Estimates for ideal, clean interfaces

Within ML-estimated r2SCAN+rVV10, Pm-3m TlBr(110) on P213 RuSi(110) is found to have a work of separation W_sep of 0.72 J m⁻².
Within ML-estimated r2SCAN+rVV10, Nb5Te4(110) with an Ag(110) overlayer is found to have a work of separation W_sep of 1.08 J m⁻².
Sc2O2S(0001) with a rhombohedral InSe(0001) overlayer was studied in ML-estimated r2SCAN+rVV10, where its work of separation W_sep equals 0.24 J m⁻².
Within ML-estimated r2SCAN+rVV10, Pm-3m TiRe(100) on Fm-3m BaTe(100) (remark: this method failed a lab check: work of separation) is found to have a work of separation W_sep of 1.55 J m⁻².
MgSiAs2(110) with a Cr3C2(001) overlayer was studied in ML-estimated r2SCAN+rVV10 (remark: this method failed a lab check: work of separation), where its work of separation W_sep equals 2.66 J m⁻².
Fm-3m PbSe(111) on R-3 MgTiO3(0001) was studied in ML-estimated r2SCAN+rVV10, where its work of separation W_sep equals 0.83 J m⁻².
Within ML-estimated r2SCAN+rVV10, Nb2O5(100) with an YCu5(0001) overlayer (remark: this method failed a lab check: work of separation) is found to have a work of separation W_sep of 1.58 J m⁻².
Te(10-10) with a tetragonal GeO2(100) overlayer was studied in ML-estimated r2SCAN+rVV10, where its work of separation W_sep equals 0.33 J m⁻².
MnF2(101) with a PtCoO2(0001) overlayer was studied in ML-estimated r2SCAN+rVV10 (remark: this method failed a lab check: work of separation), where its work of separation W_sep equals 2.13 J m⁻².
Within ML-estimated r2SCAN+rVV10, CoGe(100) with a TiSi2(111) (Fddd) overlayer is found to have a work of separation W_sep of 2.76 J m⁻².
Y2GeO5(10-1) with a BaHI(001) overlayer was studied in ML-estimated r2SCAN+rVV10, where its work of separation W_sep equals 0.44 J m⁻².
Fm-3m LaS(100) on P-3m1 Ba5Nb4O15(0001) was studied in ML-estimated r2SCAN+rVV10 (remark: this method failed a lab check: work of separation), where its work of separation W_sep equals 1.01 J m⁻².
Ag(100) with a NdZn(110) overlayer was studied in ML-estimated r2SCAN+rVV10, where its work of separation W_sep equals 2.09 J m⁻².
Within ML-estimated r2SCAN+rVV10, YNiBi(110) with a NbB(001) overlayer (remark: this method failed a lab check: work of separation) is found to have a work of separation W_sep of 2.68 J m⁻².
Pd(111) with a PaIr3(100) overlayer was studied in ML-estimated r2SCAN+rVV10, where its work of separation W_sep equals 4.52 J m⁻².
Within ML-estimated r2SCAN+rVV10, NiAl(110) with a TaSi2(10-10) overlayer is found to have a work of separation W_sep of 2.9 J m⁻².